ML estimates for known or invented materials.

Crystal & Symmetry & System & Theory & Remark & Result \\
\hline
SrYF$_{5}$ (strontium yttrium fluoride) & C2/c & Zn$_\text{Y}$ & ML-r2SCAN with HSE06 band edges & further charges may be stable & acceptor level (0/−) above E$_{v}$ 2.94 eV \\
CaYbAlSe$_{4}$ (calcium ytterbium aluminum selenide) & Pnma & - & ML-r2SCAN+rVV10 & - & formation energy from the elements -1.68 eV per atom \\